* Cu3 Ga3 Rh7 Sn4 Sr2 Zn1 in P3m1: ML-r2SCAN dip reflectivity R_dip 46 %
* Co4 Ga2 La3 in C2/m: ML-r2SCAN dip reflectivity R_dip 52 %
* La2 Pt4 Si3 Sn1 in P-4m2: ML-r2SCAN dip reflectivity R_dip 39 %
* Y2Pt4GaSn3 in P-4m2: ML-r2SCAN dip reflectivity R_dip 36 %
* B1 Ge1 In1 Ir2 in P4/mmm: ML-r2SCAN dip reflectivity R_dip 41 %
* O4 Sc5 Te1 in Immm: ML-r2SCAN dip reflectivity R_dip 22 %
* NdNi2Si2 in I4/mmm: ML-r2SCAN dip reflectivity R_dip 35 %
* Al6 Ca9 Ru3 Y2 Zn29 in I2₁3: ML-r2SCAN dip reflectivity R_dip 56 %
* Al3 Cr3 Hf2 Nb1 Rh3 in F-43m: ML-r2SCAN dip reflectivity R_dip 49 %
* Cu1 Ge1 Mn2 Ni2 Te9 in P-4m2: ML-r2SCAN+rVV10 dip reflectivity R_dip 40 %
* In3 Sc5 Zn1 in R3: ML-r2SCAN dip reflectivity R_dip 41 %
* Al2 Pd2 Sr1 in P4/nmm: ML-r2SCAN dip reflectivity R_dip 52 %
* Ga2 Ir1 Pd1 in P2₁/m: ML-r2SCAN dip reflectivity R_dip 44 %
* Bi5 P1 Te6 Zn15 in P-4m2: ML-r2SCAN dip reflectivity R_dip 36 %
* ZrCu4Ag in F-43m: ML-r2SCAN dip reflectivity R_dip 49 %
* Al1 Sn2 Zr5 in R-3m: ML-r2SCAN dip reflectivity R_dip 44 %
* Hf3 Ir4 Ti1 in Imma: ML-r2SCAN dip reflectivity R_dip 47 %
* O6 Re1 Sr2 Yb1 in Fm-3m: ML-r2SCAN dip reflectivity R_dip 4 %
* Ag5 O6 Sc1 in Cmmm: ML-r2SCAN dip reflectivity R_dip 16 %
* Ba6 Cs2 Nb1 in C2/m: ML-r2SCAN+rVV10 dip reflectivity R_dip 43 %
* NiRhSi2 in P21: ML-r2SCAN dip reflectivity R_dip 44 %
* Ag1 Pt9 Zr2 in P4/mmm: ML-r2SCAN dip reflectivity R_dip 56 %
* Cu1 Mn1 Rh2 in P4/mmm: ML-r2SCAN dip reflectivity R_dip 58 %
* Ag1 Ta1 Zn2 in P4/mmm: ML-r2SCAN dip reflectivity R_dip 45 %
* Ba4Sr8N3O3 in C2/c: ML-r2SCAN dip reflectivity R_dip 16 %
* Mo1 Nb1 Rh6 Ta4 in P1: ML-r2SCAN dip reflectivity R_dip 55 %
* Hf4 Pd2 Ta3 W3 in P321: ML-r2SCAN dip reflectivity R_dip 52 %
* Au2 In3 Ta4 Y4 Zr2 in P4/mbm: ML-r2SCAN dip reflectivity R_dip 47 %
* Pt3 Y2 in Immm: ML-r2SCAN dip reflectivity R_dip 44 %
* La1 Li1 Mn2 in Cmcm: ML-r2SCAN dip reflectivity R_dip 47 %
* N1 Nb1 Sr6 in C2/m: ML-r2SCAN+rVV10 dip reflectivity R_dip 38 %
* BaAu2Sn in R-3m: ML-r2SCAN dip reflectivity R_dip 32 %